Surrogate-model predictions

At the surrogate hybrid DFT (HSE06) level, a Ba-on-Hf substitution paired with Co at an interstitial site in monoclinic hafnium oxide (space group P2$_1$/c) shows a complex binding energy for (Ba$_{\mathrm{Hf}}$-Co$_{\mathrm{i}}$)$^{•}$ from Ba$_{\mathrm{Hf}}$′ + Co$_{\mathrm{i}}^{••}$ (positive if bound) of 1.65 eV.
At the ML-predicted hybrid DFT (HSE06) level, a Cd-on-Ga substitution paired with a Te-on-N substitution in wurtzite gallium nitride (space group P6$_3$mc) (remark: shallow levels aren't counted) shows an ε(2+/+) − E$_v$ of 0.32 eV.
At the ML-estimated DFT (r2SCAN) level, interstitial S diffusion in gallium arsenide (space group F$\bar{4}$3m) (zinc-blende, +2 charge state) shows a migration barrier of 1.21 eV.
According to estimated DFT (r2SCAN), interstitial In diffusion in silicon carbide (space group P6$_3$mc) (4H, +1 charge state) has a migration barrier of 2.22 eV.